CeIrB2 (Pnma) | ML-r²SCAN | solar-weighted absorptance of an optically thick sample 47.7 %